Source of all values: a machine-learned model estimating the named method's output, not calculations or measurements. Some random noise has been added.

As for interstitial B at the interface of amorphous TiO2 on Ge(001) (remark: an idealized interface; a learned potential made the glass), the segregation energy (minimum dopant energy over interface sites minus its energy within the semiconductor) with ML-predicted r2SCAN comes out at -5.0 eV.
Result for Sc at an interstitial site where HfGe2 meets Ge(001) (remark: an idealized interface), ML-predicted r2SCAN level, segregation energy (energy change on moving the dopant from inside the semiconductor to its most stable interface site): -1.8 eV.
For the bulk-to-interface transfer energy (dopant energy at the best interface site minus that in the semiconductor) of an interstitial Fe atom at the interface of Si(110) with an overlayer of ZrGa (remark: an idealized interface), ML-predicted r2SCAN yields -2.2 eV.
Based on ML-predicted r2SCAN, the segregation energy (negative when the best interface site is more stable than a site inside the semiconductor) for an interstitial Ta atom sitting between the amorphous Sc0.9Si0.1O1.55 film and the Ge(001) surface (remark: an idealized interface; a learned potential made the glass) is estimated at -6.3 eV.
For reference, the ML-predicted r2SCAN bulk-to-interface segregation energy for an extra Ag atom between lattice sites placed at the NiB-on-Si(001) interface (remark: an idealized interface) is -2.2 eV.
For Pt2Si on Si(111) with the Sc_i defect at the interface (remark: an idealized interface), we find the ML-predicted r2SCAN minimum segregation energy (interface minus semiconductor interior, at the most favourable site) to be -2.2 eV.
The segregation energy (best interface site versus semiconductor bulk, negative values favour pile-up) for Sn occupying one Si site placed at the PtSn-on-Si(111) interface (remark: an idealized interface), according to ML-predicted r2SCAN, is about -0.5 eV.
If ML-predicted r2SCAN is used for the Au_i defect in the interfacial region of Au (fcc)/Si(001) (remark: an idealized interface), the resulting interface segregation energy (lowest-energy interface site minus semiconductor bulk site) is about -2.19 eV.
With exchange and correlation described by ML-predicted r2SCAN, the interfacial dopant segregation energy for a single N interstitial at the interface of Ge(001) with an overlayer of YGe (remark: an idealized interface) is about -2.5 eV.
The segregation energy (final minus initial energy as the dopant leaves the semiconductor interior for the best interface site) for an extra Ni atom between lattice sites in the interfacial region of Ta3Sn (relaxed from COD 4123983)/Si(110) (remark: an idealized interface), according to ML-predicted r2SCAN, is about -2.1 eV.
Property: segregation energy (negative when the best interface site is more stable than a site inside the semiconductor); system: one Au atom in an interstitial position at the Al/Si(110) interface (remark: an idealized interface); ML-predicted r2SCAN value: -4.0 eV.
Q: What is the ML-predicted r2SCAN solute segregation energy (energy with the dopant at its preferred interface site less that with it in the semiconductor) for an extra Cu atom between lattice sites placed at the Na-on-SiGe(110) interface (remark: an idealized interface)? A: about -1.2 eV.
For the bulk-to-interface segregation energy of Sn substituting for Si at the interface of SiGe(001) with an overlayer of amorphous Dy2O3 (remark: an idealized interface; a learned potential made the glass), ML-predicted r2SCAN yields 0.39 eV.
